Machine-learning estimates, not calculations

[ML-r2SCAN+rVV10] Li(110) on BaSO4(100) (baryte structure) (remark: this method failed a lab check: a work of adhesion's change between two substrates): work of separation = 0.96 J/m²
[ML-r2SCAN+rVV10] chromium tetraboride (101) (Pnnm)/NdCd(100) (Pm-3m) interface: work of separation = 3.79 J/m²
[ML-r2SCAN+rVV10] La3TaO7(100) (Cmcm)/Sr2ZnN2(001) (I4/mmm) interface: work of separation = 1.06 J/m²
[ML-r2SCAN+rVV10] magnesium(0001) (P63/mmc)/cobalt(100) (Fm-3m) interface: work of separation = 2.71 J/m²
[ML-r2SCAN+rVV10] Pmmm KAuO2(001) on Cmcm CaSO4(001): work of separation = 0.33 J/m²
[ML-r2SCAN+rVV10] lanthanum indate (100) (Pnma)/sodium chloride (100) (Fm-3m) interface: work of separation = 0.53 J/m²
[ML-r2SCAN+rVV10] copper(111)/hafnium disilicide (101) (C49 type) (remark: this method has passed no lab check, and failed one on pairs that react): work of separation = 2.95 J/m²
[ML-r2SCAN+rVV10] dititanium carbide (110) (Fd-3m)/niobium nitride (10-12) (P-6m2) interface: work of separation = 4.45 J/m²
[ML-r2SCAN+rVV10] dititanium oxide (01-11) (P-3m1)/nickel antimonide (10-11) (P63/mmc) interface: work of separation = 2.88 J/m²
[ML-r2SCAN+rVV10] LaCd(110) (Pm-3m)/yttrium disilicide (11-20) (P6/mmm) interface: work of separation = 1.84 J/m²
[ML-r2SCAN+rVV10] silver aluminum sulfide (103) (I-42d)/germanium(110) (Fd-3m) interface: work of separation = 1.27 J/m²
[ML-r2SCAN+rVV10] calcium magnesium nitride (0001) (P-3m1)/strontium carbonate (001) (Pnma) interface: work of separation = 0.76 J/m²
[ML-r2SCAN+rVV10] germanium telluride (110) (Fm-3m)/strontium peroxide (001) (I4/mmm) interface: work of separation = 0.37 J/m²
[ML-r2SCAN+rVV10] titanium nitride (100) (Fm-3m)/HgCdO2(11-1) (C2/m) interface (remark: this method failed a lab check: work of separation): work of separation = 1.94 J/m²
[ML-r2SCAN+rVV10] strontium(001)/tantalum nitride (110) (rock salt structure) (remark: this method has passed no lab check, and failed one on pairs that react): work of separation = 2.48 J/m²
[ML-r2SCAN+rVV10] P4/mmm CuAu(110) on Fm-3m Co2MnSi(111): work of separation = 3.31 J/m²
[ML-r2SCAN+rVV10] lanthanum(0001) (P63/mmc)/gallium fluoride (0001) (R-3c) interface (remark: this method failed a lab check: work of separation): work of separation = 3.27 J/m²
[ML-r2SCAN+rVV10] P-6m2 NbN(10-12) on Pbcn W2C(101): work of separation = 5.01 J/m²
[ML-r2SCAN+rVV10] lead(001)/vanadium disilicide (0001) (C40 type) (remark: this method has passed no lab check, and failed one on pairs that react): work of separation = 1.38 J/m²
[ML-r2SCAN+rVV10] Fm-3m CoSi2(110) on C2/c Pd5B2(100): work of separation = 3.34 J/m²
[ML-r2SCAN+rVV10] vanadium phosphide (10-10) (P63/mmc)/copper(I) iodide (100) (F-43m) interface (remark: this method failed a lab check: work of separation): work of separation = 1.02 J/m²
[ML-r2SCAN+rVV10] dirhodium phosphide (111) (Fm-3m)/SrCaSi(100) (Pnma) interface (remark: this method failed a lab check: work of separation): work of separation = 1.83 J/m²
[ML-r2SCAN+rVV10] silver(100) (Fm-3m)/iron(111) (Im-3m) interface: work of separation = 2.38 J/m²
[ML-r2SCAN+rVV10] Nb5N6(0001) (P63/mcm)/lead telluride (110) (Fm-3m) interface (remark: this method failed a lab check: work of separation): work of separation = 1.38 J/m²
[ML-r2SCAN+rVV10] Ba2Nb5O9(001) (P4/mmm)/CuMnAs(001) (P4/nmm) interface: work of separation = 1.43 J/m²
[ML-r2SCAN+rVV10] MnGa(001) (P4/mmm)/yttrium dodecaboride (100) (Fm-3m) interface: work of separation = 4.52 J/m²
[ML-r2SCAN+rVV10] nickel monoaluminide (110) (Pm-3m)/lutetium monosulfide (100) (Fm-3m) interface: work of separation = 1.83 J/m²
[ML-r2SCAN+rVV10] P4/nmm SnO(001) on F-43m InAs(100): work of separation = 0.44 J/m²
[ML-r2SCAN+rVV10] Pm-3m TaIr3(110) on C2/m ZnV2O6(001) (remark: this method failed a lab check: work of separation): work of separation = 2.15 J/m²
[ML-r2SCAN+rVV10] diplatinum silicide (112) (I4/mmm)/nickel germanide (001) (Pnma) interface: work of separation = 2.79 J/m²
[ML-r2SCAN+rVV10] Im-3m Nb(110) on Pm-3m ScF3(110) (remark: this method failed a lab check: work of separation): work of separation = 0.84 J/m²
[ML-r2SCAN+rVV10] YGe3(001) (Cmcm)/chromium germanium telluride (0001) (R-3) interface (remark: this method failed a lab check: work of separation): work of separation = 0.55 J/m²